compound; symmetry; system; method; remark; result
ordered Ge0.5Si0.5; F-43m, No. 216; vanadium-for-germanium substitution, under the most favorable growth conditions for the defect; ML-r2SCAN with HSE06 band edges; further charges may be stable; defect formation enthalpy with the Fermi energy at midgap 2.41 eV
Li2Se4SnSr; I222, No. 23; vacancy on the selenium sublattice (V_{Se}), under the most favorable growth conditions for the defect; ML-r2SCAN+rVV10 with HSE06 band edges; further charges may be stable; defect formation enthalpy with the Fermi energy at midgap 1.17 eV
LuBi3O6; R-3; Pb on Bi's site, in the growth that favours it most; ML-r2SCAN with HSE06 band edges; further charges may be stable; defect formation enthalpy with the Fermi energy at midgap -0.13 eV
lanthanum sesquioxide; Ia-3, No. 206; nitrogen-for-oxygen substitution (N_{O}), under the most favorable growth conditions for the defect; ML-r2SCAN with HSE06 band edges; further charges may be stable; defect formation enthalpy with the Fermi energy at midgap 1.44 eV
P3Sr; C2/m, No. 12; silicon-for-phosphorus substitution (Si_{P}), under the most favorable growth conditions for the defect; ML-r2SCAN with HSE06 band edges; further charges may be stable; defect formation enthalpy with the Fermi energy at midgap 0.90 eV
Bi2Al4O9; Pbam; Ni on Al's site, in the growth that favours it most; ML-r2SCAN with HSE06 band edges; further charges may be stable; defect formation enthalpy with the Fermi energy at midgap 0.64 eV
Ca2MgO3; P-3m1, No. 164; iron-for-magnesium substitution (Fe_{Mg}); an ML model of the study of a defect (r2SCAN, against HSE06's band edges, with one trapped carrier's self-interaction removed); further charges may be stable; defect formation enthalpy at mid-gap EF under the growth conditions most favourable to the defect 0.48 eV
CsKS2SeSn; C2/m, No. 12; nitrogen-for-sulfur substitution (N_{S}), under the most favorable growth conditions for the defect; ML-r2SCAN with HSE06 band edges; further charges may be stable; defect formation enthalpy with the Fermi energy at midgap 3.24 eV